ML-DFT (r2SCAN) predicts that a-SiO2/(Ti,La)O_x/a-HfO2 (Ti:La = 75:25 in the interlayer) (remark: a learned potential made the glass; this method failed a lab check; the HfO2 is largely crystalline) has a threshold shift of -0.22 V.
ML-DFT (r2SCAN) gives amorphous SiO2/HfO2 with an oxide layer of 75% Gd and 25% Be (remark: a learned potential made the glass; this method failed a lab check; the HfO2 is largely crystalline) a threshold shift of -0.35 V.
ML-DFT (r2SCAN) predicts that a-SiO2/(Nb,La)O_x/a-HfO2 (Nb:La = 50:50 in the interlayer) (remark: a learned potential made the glass; this method failed a lab check; the HfO2 is largely crystalline) has a threshold shift of -0.37 V.
ML-DFT (r2SCAN) gives amorphous SiO2/HfO2 with an oxide layer of 75% Ga and 25% Nb (remark: a learned potential made the glass; this method failed a lab check; the HfO2 is largely crystalline) a threshold shift of 0.09 V.
ML-DFT (r2SCAN) predicts that a-SiO2/(Al,Sc)O_x/a-HfO2 (Al:Sc = 75:25 in the interlayer) (remark: a learned potential made the glass; this method failed a lab check; the HfO2 is largely crystalline) has a threshold shift of 0.07 V.
ML-DFT (r2SCAN) gives a-SiO2/(P,Sc)O_x/a-HfO2 (P:Sc = 75:25 in the interlayer) (remark: a learned potential made the glass; this method failed a lab check; the HfO2 is largely crystalline) a threshold shift of -0.39 V.
ML-DFT (r2SCAN) predicts that a-SiO2/(Rb,Ta)O_x/a-HfO2 (Rb:Ta = 50:50 in the interlayer) (remark: a learned potential made the glass; this method failed a lab check; the HfO2 is largely crystalline) has a threshold shift of -1.18 V.
ML-DFT (r2SCAN) predicts that (Nb,Tm)O_x-inserted amorphous SiO2/HfO2 at a cation dose of 10.9×10¹⁴ cm⁻² (50% Nb, 50% Tm) (remark: a learned potential made the glass; this method failed a lab check; the HfO2 is largely crystalline) has a threshold shift of -0.08 V.
ML-DFT (r2SCAN) predicts that amorphous SiO2/HfO2 with an oxide layer of 50% Cu and 50% Tm, at 3.6×10¹⁴ cations/cm² (remark: a learned potential made the glass; this method failed a lab check; the HfO2 is largely crystalline) has a threshold shift of -0.47 V.
ML-DFT (r2SCAN) predicts that a-SiO2/(Mg,Rb)O_x/a-HfO2 (Mg:Rb = 75:25 in the interlayer) (remark: a learned potential made the glass; this method failed a lab check; the HfO2 is largely crystalline) has a threshold shift of -0.86 V.
ML-DFT (r2SCAN) gives a-SiO2/(Be,Y)O_x/a-HfO2 (Be:Y = 50:50 in the interlayer) (remark: a learned potential made the glass; this method failed a lab check; the HfO2 is largely crystalline) a threshold shift of -0.19 V.
ML-DFT (r2SCAN) predicts that a-SiO2/(Ce,Ga)O_x/a-HfO2 (Ce:Ga = 50:50 in the interlayer) (remark: a learned potential made the glass; this method failed a lab check; the HfO2 is largely crystalline) has a threshold shift of -0.28 V.